Ru2MoAu (P4/mmm); ML-r²SCAN; bulk modulus: 266 GPa
RaSeS2 (P-421m), (001) surface; ML-r2SCAN+rVV10; surface energy: 0.57 J/m²
SrY2O4 (Cmcm), F on O's site, in the growth that favours it most; ML-r2SCAN with HSE06 band edges (remark: further charges may be stable); formation energy with Fermi level in mid gap: -1.55 eV
Sn2Ir3In2 (R3m); ML-r²SCAN; formation energy: -0.21 eV per atom
Na2Cu2(As2O7)F2 (P-1); ML-HSE06; electronic permittivity: 2.81
Ca7Au2Cl9O2F19 (Cc); ML-r2SCAN+rVV10; formation energy: -2.61 eV per atom
FePdTeO6 (P-31c); ML-r2SCAN+U and HSE06; static dielectric constant: 14.4
CuFeIr4Se8 (F-43m); ML-r²SCAN; mean electron effective mass: 3.6 electron masses
amorphous hafnium scandium lanthanum oxynitride (Hf0.51Sc0.25La0.24O0.933N0.548); ML-r2SCAN with HSE06's shift (remark: a learned potential made the glass; this method failed a lab check); predicted Tauc gap: 3.42 eV
ordered Ti0.25Hf0.75(010) surface (Cmcm); ML-r²SCAN; work function: 3.92 eV
Rb2NaGaAs2(010) surface (Amm2); ML-r2SCAN+rVV10; ionization potential: 1.76 eV
LaAlBi2 (P6/mmm); ML-r2SCAN+rVV10 (remark: without LO-TO splitting); highest zone-center phonon frequency: 307 cm⁻¹
a-Y0.87Si0.13O1.57; ML-r2SCAN with HSE06's shift (remark: a learned potential made the glass; this method failed a lab check); predicted Tauc gap: 5.43 eV
ordered Al1.5Ga0.5ZnSe2S2 (P-42m); ML-r2SCAN+rVV10; mean electron effective mass: 0.30 electron masses
Sc2SnC (R-3m); ML-r²SCAN; shear modulus: 66 GPa
Hf4Cu3Ni8Rh3Au6(1-10) surface (P1); ML-r²SCAN; surface energy: 1.79 J/m²
SbGaCl6(130) surface (Cm); ML-r2SCAN+rVV10; surface energy: 0.13 J/m²
Bi (R-3m), dilute Sc solute; ML-r2SCAN+rVV10; heat of solution from its element: -0.10 eV
Ba3Lu4O9 (R32); ML-r²SCAN; electronic permittivity: 4.03
Pd(111) coating on Ta3N5(011); ML-r2SCAN+rVV10 with HSE06 band edges; electron barrier: 0.52 eV
orthorhombic perovskite YScO3(100) on a cubic SrF2(111) substrate; ML-r2SCAN+rVV10 with HSE06 band edges; valence offset (film less substrate): 3.10 eV
Nb2Fe2BiSb (Pm); ML-r²SCAN; electronic permittivity by r2SCAN: 23.9
Ca7Cl2F12 (P-6); ML-r2SCAN, quasi-harmonic to first order; mean linear thermal expansion at 300 K by r2SCAN: 21.7 10⁻⁶/K
FrRbAt2O6 (Pm); ML-r²SCAN; formation energy: -0.95 eV per atom
Ru7GeO16 (Pc); ML-r²SCAN; shear modulus: 116 GPa
monolayer α-In2Se3 (octahedral In down) on Ti(10-11); ML-r2SCAN+rVV10 with HSE06 band edges (remark: this method failed a lab check); electron barrier: 0.14 eV
IrZn2Al4 (Cmcm); ML-r²SCAN; bulk modulus: 119 GPa
HfSiO4 covered by TaZr, with 4.5 O/nm² at the interface; ML-r²SCAN (remark: a learned potential made the glass; this method failed a lab check); effective work function: 4.01 eV
InAsP (68.75% P)/AlAsSb (87.5% Sb) heterostructure on a (001) GaSb substrate; ML-HSE06 + spin-orbit coupling (remark: this method failed a lab check); hole barrier from the first layer into the second: -0.28 eV
HfSiO4 covered by Al3Cr; ML-r²SCAN (remark: a learned potential made the glass); unrelaxed work of separation: 1.01 J/m²
ReW4O(0001) surface (R-3m); ML-r²SCAN; work function: 5.68 eV
HgGaSbTe (R3m), interstitial palladium atom; an ML model of the study of a defect (r2SCAN+rVV10, against HSE06's band edges) (remark: further charges may be stable); defect's formation energy in mid-gap, under the growth that favours it: 1.52 eV